Machine-learning estimates, not calculations

| formula | functional | remark | result |
|---|---|---|---|
| bcc Na (110) deposited on cubic HfB$_{12}$ (110) | ML-estimated r2SCAN+rVV10 | - | work of interfacial separation 2 J m⁻² |
| orthorhombic SrNbO$_3$ (010) deposited on perovskite CaSnO$_3$ (010) | ML-estimated r2SCAN+rVV10 | this method failed a lab check: work of separation | work of interfacial separation 3.1 J m⁻² |
| cubic TiC (100) deposited on tetragonal Na$_2$HgO$_2$ (001) | ML-estimated r2SCAN+rVV10 | this method failed a lab check: work of separation | work of interfacial separation 0.4 J m⁻² |
| Cmce CoGe2(110) on Pbam Ru5Si3(110) | ML-estimated r2SCAN+rVV10 | - | work of interfacial separation 3.8 J m⁻² |
| Hf (0001) on top of BaF$_2$ (110) | ML-estimated r2SCAN+rVV10 | this method failed a lab check: a work of adhesion's change between two substrates | work of separation (WoS) 0.8 J m⁻² |
| monoclinic TaSb$_2$ (001) deposited on orthorhombic BaI$_2$ (001) | ML-estimated r2SCAN+rVV10 | this method failed a lab check: work of separation | work of interfacial separation 0.8 J m⁻² |
| tetragonal GeO$_2$ (110) deposited on cubic RbCaF$_3$ (110) | ML-estimated r2SCAN+rVV10 | - | work of interfacial separation 1.7 J m⁻² |
| hexagonal Ti$_3$Se$_4$ (10-10) deposited on L21 Co$_2$FeAl (110) | ML-estimated r2SCAN+rVV10 | - | work of interfacial separation 2 J m⁻² |
| rhombohedral Zr$_3$O (10-11) deposited on monoclinic Pd$_7$Se$_2$ (001) | ML-estimated r2SCAN+rVV10 | - | work of interfacial separation 4.3 J m⁻² |
| rhombohedral Ba$_2$PCl (10-14) deposited on cubic GaN (110) | ML-estimated r2SCAN+rVV10 | - | work of interfacial separation 1.4 J m⁻² |
| rhombohedral Bi (0001) deposited on monoclinic HgCdO$_2$ (11-1) | ML-estimated r2SCAN+rVV10 | this method failed a lab check: work of separation | work of interfacial separation 0.6 J m⁻² |
| α-ThSiO$_4$ (110) deposited on orthorhombic ZnSiN$_2$ (100) | ML-estimated r2SCAN+rVV10 | - | work of interfacial separation 1.3 J m⁻² |
| cubic CoAl (100) deposited on cubic ZrO$_2$ (110) | ML-estimated r2SCAN+rVV10 | this method failed a lab check: work of separation | work of interfacial separation 2.5 J m⁻² |
| cubic BP (111)B deposited on trigonal MgO$_2$H$_2$ (0001) | ML-estimated r2SCAN+rVV10 | - | work of interfacial separation 0.4 J m⁻² |
| cubic Li$_2$Te (111) deposited on cubic NaBr (110) | ML-estimated r2SCAN+rVV10 | - | work of interfacial separation 0.3 J m⁻² |
| bcc Cr (100) deposited on trigonal BaZnO$_2$ (10-10) | ML-estimated r2SCAN+rVV10 | this method failed a lab check: work of separation | work of interfacial separation 2.3 J m⁻² |
| orthorhombic V$_6$Si$_5$ (010) deposited on hexagonal La (0001) | ML-estimated r2SCAN+rVV10 | - | work of interfacial separation 2.9 J m⁻² |
| cubic La (111) deposited on hexagonal ZnS (10-10) | ML-estimated r2SCAN+rVV10 | this method failed a lab check: work of separation | work of interfacial separation 1.9 J m⁻² |
| Cmcm Pd3Te2(110) on P63/mmc SrAgP(0001) | ML-estimated r2SCAN+rVV10 | this method failed a lab check: work of separation | work of interfacial separation 1.8 J m⁻² |
| Pm-3n W(110) on C2/m Nb2Se(001) | ML-estimated r2SCAN+rVV10 | - | work of interfacial separation 2.9 J m⁻² |
| Ag (111) on top of RuB$_2$ (210) | ML-estimated r2SCAN+rVV10 | this method has passed no lab check, and failed one on pairs that react | work of separation (WoS) 2.4 J m⁻² |
| hexagonal ZrNi$_3$ (0001) deposited on cubic AlSb (111)B | ML-estimated r2SCAN+rVV10 | this method failed a lab check: work of separation | work of interfacial separation 2.2 J m⁻² |
| P4/nmm LaCuOS(001) on P-3m1 CaZn2As2(10-11) | ML-estimated r2SCAN+rVV10 | - | work of interfacial separation 1.4 J m⁻² |
| tetragonal MnIr (112) deposited on rhombohedral BiAlO$_3$ (11-20) | ML-estimated r2SCAN+rVV10 | this method failed a lab check: work of separation | work of interfacial separation 2.5 J m⁻² |
| hexagonal WC (10-10) deposited on cubic CsPbF$_3$ (110) | ML-estimated r2SCAN+rVV10 | this method failed a lab check: work of separation | work of interfacial separation 0.7 J m⁻² |
| Fm-3m Pt(111) on Im-3m K(110) | ML-estimated r2SCAN+rVV10 | - | work of interfacial separation 1.7 J m⁻² |
| P42/mnm MgF2(101) on C2/c SrAl4O7(100) | ML-estimated r2SCAN+rVV10 | - | work of interfacial separation 0.8 J m⁻² |
| Pm-3m TiRu(110) on P42/nmc ZrO2(100) | ML-estimated r2SCAN+rVV10 | this method failed a lab check: work of separation | work of interfacial separation 2.1 J m⁻² |
| monoclinic MoO$_2$ (10-1) deposited on α-Al (111) | ML-estimated r2SCAN+rVV10 | - | work of interfacial separation 2.7 J m⁻² |
| NiAs-type RhTe (10-10) deposited on tetragonal V$_3$B$_2$ (100) | ML-estimated r2SCAN+rVV10 | - | work of interfacial separation 3.2 J m⁻² |
| bcc Mo (110) deposited on trigonal CuScS$_2$ (11-20) | ML-estimated r2SCAN+rVV10 | this method failed a lab check: work of separation | work of interfacial separation 2.3 J m⁻² |
| tetragonal Si$_3$Ge (210) [diamond structure (310)] deposited on orthorhombic SiSe$_2$ (110) | ML-estimated r2SCAN+rVV10 | - | work of interfacial separation 0.3 J m⁻² |